# Values estimated by a neural network for possibly hypothetical materials

Calculations on a crystalline Sr/a-Al$_{2}$O$_{3}$ gate stack, interfacial oxygen 4.5 nm⁻² with ML-r²SCAN (remark: a learned potential made the glass) yield a unrelaxed work of separation of 2.53 J/m².
Calculations on crystalline IrTi on amorphous Al2O3 with ML-r²SCAN (remark: a learned potential made the glass) yield a unrelaxed work of separation of 3.50 J/m².